Learned estimates of DFT results for materials that may not exist (not calculations):

crystal; space group; method; remark; predicted E_g [eV]
Cl6HgRbTl; P312; ML-DFT-HSE06; -; 3.37
BaIO6Sc; P312; ML-DFT-HSE06; -; 4.30
Ag7K7P7PbS23; C2/m; ML-DFT-HSE06; -; 1.32
C6H4Cl2S; P21/c; ML-DFT-HSE06; -; 3.93
ordered Ba0.5Sr0.5MgZnP2; P21/m; ML-DFT-HSE06; -; 1.37
Co(LuC4N4)2·2H2O; C2; ML-DFT-HSE06; -; 4.19
BaO8P2Zr; P-3; ML-DFT-HSE06; -; 6.20
CuN3Th2; P-3; ML-DFT-HSE06; -; 1.89
AuO3Y; P21/m; ML-DFT-HSE06; -; 3.04
EuB12H12; P31c; ML-DFT-HSE06; -; 2.92
Bi5O12V2; C2; ML-DFT-HSE06; -; 2.45
BaBi2CuSSe5Y; C2; ML-DFT-HSE06; -; 1.38
RaAg2GeS4; Pmma; ML-DD-r²SCANH with spin-orbit coupling; -; 2.46
LiMgTiTaO6; R3; ML-DFT-HSE06; -; 5.29
Ag2BInS4; I-4; ML-DFT-HSE06; -; 2.22
I3KP2Sr4; R-3m; ML-DFT-HSE06; -; 2.40
ErLi(CN)6·4H2O; Cmcm; ML-DFT-HSE06; 4f levels left out; 6.16
FrRbS; P4/nmm; ML-DFT-HSE06; -; 2.67
Sr3Co3Te2W2O14; Cm; ML-GW (G0W0@HSE06); -; 2.58
IrLi4Rh3Sb4Sr4; F-43m; ML-DFT-HSE06; -; 0.00
N6PaSr3Ta2; C2/m; ML-DFT-HSE06; -; 0.00
I30Li10Np2Pa3; P21/c; ML-DFT-HSE06; -; 1.65
Cl19Cs2CuMo7Na; P1; ML-DFT-HSE06; -; 2.20
BiInLi2Te4; P2/c; ML-DFT-HSE06; -; 0.68